Rough figures, taken from calculations and perturbed at random

monoclinic HfO2, one N atom in place of a host O atom and N on the O sublattice on neighbouring sites by approximate HSE06 (remark: N_O–N_O(+6) may not be converged) → +6/+4 thermodynamic level (from VBM) 0.49 eV
diamond cubic Si, B_Si-Mn_i complex by approximate HSE06 (remark: at or just beyond a band edge in HSE06) → thermodynamic charge transition level (0/-1) from the valence band 1.02 eV